# A fitted model's guesses for materials that may not exist

| compound | symmetry | system | method | remark | result |
|---|---|---|---|---|---|
| hexagonal Pt₁₃Li₃ | #187 | - | ML-DFT (r2SCAN) | - | shear elastic modulus 76 GPa |
| triclinic Mo₁₂La₇YO₄₈ | #1 | - | ML-DFT (r2SCAN) | - | shear elastic modulus 25.0 GPa |
| orthorhombic Sc₂LuBiO₆(110) | #73 | - | ML-DFT (r2SCAN) | - | valence band maximum below the vacuum level 5.23 eV |
| amorphous Al₂₃.₃La₉.₇Si₅.₈O₆₁.₂ | - | - | ML-DFT (r2SCAN) | a learned potential made the glass | predicted E_g including tail states 4.26 eV |
| hexagonal Gd₃RbF₁₀ | #186 | - | ML-DFT (r2SCAN) | - | effective mass of a hole (m*_h) 23.2 m_0 |
| tetragonal Ag₂Au₃ | #139 | - | ML-r2SCAN+rVV10, from the Fermi surface | - | mean free-carrier plasma frequency ω_pl 8.27 eV |
| Sc2LaN3 | P-3m1 | (01-12) surface | ML-DFT (r2SCAN) | - | work function φ 2.61 eV |
| orthorhombic Ni₂Ta₂Ca₃Ge₁₁(110) | #65 | - | ML-DFT (r2SCAN) | - | work function φ 3.94 eV |
| amorphous Ti₁₈.₉Si₁₇.₄O₄₅.₉N₁₇.₈ | - | - | ML-hybrid DFT (HSE06) | a learned potential made the glass | predicted E_g including tail states 2.97 eV |
| tetragonal BiOs₂Hf₃ | #123 | neutral Hf-site vacancy (V_Hf), Hf-rich conditions | ML-DFT (r2SCAN) | - | energy of formation 2.09 eV |
| cubic Pd₂NbY₂C₅ | #221 | - | ML-DFT (r2SCAN) | - | shear elastic modulus 98 GPa |
| trigonal Fe₃Mn₃Po₂Ge₂ | #156 | - | ML-DFT (r2SCAN) | without LO-TO splitting | maximum zone-center phonon frequency (no LO-TO splitting) 262 cm-1 |